Values estimated by a neural network for known or invented materials (not first-principles results).

* trigonal LuCuTe2 in P3m1, neutral Te vacancy, Te-rich: ML-r2SCAN formation energy 3.02 eV
* trigonal LaBe3CoAlO7 in P31c, Al vacancy: ML-r2SCAN with HSE06 band edges (remark: further charges may be stable) charge-state transition level (+/0) referenced to the VBM 0.73 eV
* monoclinic CaFe2(PO4)2 in P21/c: ML-r2SCAN+U and HSE06 ε(0) 8.5
* amorphous Al66Si25B9 oxide: ML-r2SCAN with HSE06's shift (remark: a learned potential made the glass; this method failed a lab check) predicted Tauc-plot optical bandgap 6.08 eV
* monoclinic Ti2SnSi in P21/m: ML-r2SCAN ρ(300 K) 38.1 μΩ-cm
* hexagonal MoS2(0001) on ScSi(111): ML-r2SCAN+rVV10 (remark: this method failed a lab check) interfacial work of separation 0.62 J m⁻²
* amorphous SiO2/HfO2 with a dipole layer of Bi oxide (10.9×10¹⁴ cations/cm²): ML-r2SCAN (remark: a learned potential made the glass; this method failed a lab check; the HfO2 is largely crystalline) Vth change -0.719 V
* CoSi2(111) on CaMg2Bi2(10-11): ML-r2SCAN+rVV10 (remark: this method failed a lab check) interfacial work of separation 1.01 J m⁻²
* PtO2(100)/InSb(110): ML-r2SCAN+rVV10 with HSE06 band edges valence band offset (PtO2 relative to InSb) -0.88 eV
* monoclinic Co16CP15 in Cm: ML-r2SCAN enthalpy of formation -0.43 eV/atom
* orthorhombic Sr2ScGaO5, N on the O site: ML-DD-RSH-CAM (remark: further charges may be stable) charge-state transition level (0/-) referenced to the VBM 2.69 eV
* AsHS2 in Pna21, H vacancy, in the growth that favours it most: ML-r2SCAN+rVV10 with HSE06 band edges (remark: further charges may be stable) formation energy for EF in the middle of the band gap 0.85 eV
* tetragonal Zr5In4C4 in P-42m: ML-r2SCAN, quasi-harmonic to first order direction-averaged linear expansion coefficient αL(300 K) computed with the r2SCAN functional 8.9 ppm/K
* TiN(001) on ZnWO4(010) (wolframite structure): ML-r2SCAN+rVV10 with HSE06 band edges electron Schottky barrier 0.16 eV
* CoSi2(111)–monolayer MoSSe (Se side down) interface: ML-r2SCAN+rVV10 ideal work of separation (unrelaxed) 0.39 J m⁻²
* K(110) on HoAs(100): ML-r2SCAN+rVV10 (remark: this method failed a lab check) interfacial work of separation 0.52 J m⁻²